According to ML-r2SCAN+rVV10 with HSE06 band edges, rhombohedral germanium telluride (11-20) with a cubic iron(100) overlayer (remark: this method failed a lab check) has an electron injection barrier of 0.5 eV.
At the ML-r2SCAN+rVV10 with HSE06 band edges level, rhombohedral Al6Ge5(10-11) with a cubic silver(111) overlayer (remark: this method failed a lab check) shows an electron injection barrier of 0.6 eV.
At the ML-r2SCAN+rVV10 with HSE06 band edges level, monoclinic zirconium molybdate (20-1) with a cubic cesium(111) overlayer (remark: this method failed a lab check) shows an electron injection barrier of 0.4 eV.
According to ML-r2SCAN+rVV10 with HSE06 band edges, cubic germanium(100) with a tetragonal ruthenium dioxide (101) overlayer (remark: this method failed a lab check) has an electron injection barrier of 0.7 eV.
At the ML-r2SCAN+rVV10 with HSE06 band edges level, Fm-3m NiSi2(110) on I4mm BaSrTi2O6(100) [perovskite (110)] (remark: this method failed a lab check) shows an electron injection barrier of 0.0 eV.
At the ML-r2SCAN+rVV10 with HSE06 band edges level, tetragonal neodymium oxybromide (001) with an orthorhombic Pd3B(010) overlayer (remark: this method failed a lab check; 4f levels left out) shows an electron injection barrier of 1.6 eV.
At the ML-r2SCAN+rVV10 with HSE06 band edges level, cubic yttrium nitride (100) with a cubic bismuth iridate (100) overlayer (remark: this method failed a lab check) shows an electron injection barrier of 0.3 eV.
According to ML-r2SCAN+rVV10 with HSE06 band edges, cubic sodium chloride (100) with a cubic tantalum nitride (100) overlayer (remark: this method failed a lab check) has an electron injection barrier of 1.2 eV.
According to ML-r2SCAN+rVV10 with HSE06 band edges, Pm-3m PrHg(100) on Fm-3m CaO(100) (remark: this method failed a lab check; 4f levels left out) has an electron injection barrier of 1.0 eV.
According to ML-r2SCAN+rVV10 with HSE06 band edges, cubic sodium chloride (100) with a cubic SrHg(110) overlayer, fit 2 (remark: this method failed a lab check) has an electron injection barrier of 1.2 eV.
According to ML-r2SCAN+rVV10 with HSE06 band edges, cubic zinc thioaluminate (100) with a tetragonal platinum manganese (110) overlayer (remark: this method failed a lab check) has an electron injection barrier of 1.3 eV.
According to ML-r2SCAN+rVV10 with HSE06 band edges, tetragonal Ga2AsP(100) [zincblende (110)] with an orthorhombic Pd3Te2(010) overlayer (remark: this method failed a lab check) has an electron injection barrier of 1.2 eV.
At the ML-r2SCAN+rVV10 with HSE06 band edges level, orthorhombic AlGaN2(100) [wurtzite (11-20)] with a hexagonal molybdenum phosphide (0001) overlayer (remark: this method failed a lab check) shows an electron injection barrier of 1.8 eV.
According to ML-r2SCAN+rVV10 with HSE06 band edges, Fm-3m Al(110) on Immm Na2PtO2(001), fit 2 (remark: this method failed a lab check) has an electron injection barrier of 1.0 eV.
At the ML-r2SCAN+rVV10 with HSE06 band edges level, cubic calcium stannate (100) with a tetragonal zirconium dihydride (101) overlayer (remark: this method failed a lab check) shows an electron injection barrier of -0.1 eV.
According to ML-r2SCAN+rVV10 with HSE06 band edges, orthorhombic silver copper sulfide (010) with a cubic aluminum(111) overlayer (remark: this method failed a lab check) has an electron injection barrier of 0.5 eV.
At the ML-r2SCAN+rVV10 with HSE06 band edges level, cubic carbon(111) with a hexagonal tungsten diboride (0001) overlayer, fit 4 (remark: this method failed a lab check) shows an electron injection barrier of 4.4 eV.
According to ML-r2SCAN+rVV10 with HSE06 band edges, cubic boron arsenide (110) with a cubic neodymium monotelluride (100) overlayer (remark: this method failed a lab check; 4f levels left out) has an electron injection barrier of 1.4 eV.
According to ML-r2SCAN+rVV10 with HSE06 band edges, R-3c Ti2O3(11-20) on Fdd2 Au2O3(110) (remark: this method failed a lab check) has an electron injection barrier of 1.2 eV.
At the ML-r2SCAN+rVV10 with HSE06 band edges level, tetragonal Ba4As2O(001) with an orthorhombic chromium monoboride (021) overlayer, fit 3 (remark: this method failed a lab check) shows an electron injection barrier of 0.1 eV.
At the ML-r2SCAN+rVV10 with HSE06 band edges level, cubic barium fluoride (110) with a tetragonal iron platinum (001) overlayer (remark: this method failed a lab check) shows an electron injection barrier of 2.6 eV.
At the ML-r2SCAN+rVV10 with HSE06 band edges level, tetragonal zinc fluoride (101) with a tetragonal NbRu(111) overlayer (remark: this method failed a lab check) shows an electron injection barrier of 1.3 eV.
At the ML-r2SCAN+rVV10 with HSE06 band edges level, cubic barium zirconate (110) with an orthorhombic Ru5Si3(010) overlayer (remark: this method failed a lab check) shows an electron injection barrier of 1.0 eV.
At the ML-r2SCAN+rVV10 with HSE06 band edges level, hexagonal cadmium selenide (11-20) with a tetragonal trinickel phosphide (100) overlayer (remark: this method failed a lab check) shows an electron injection barrier of 0.1 eV.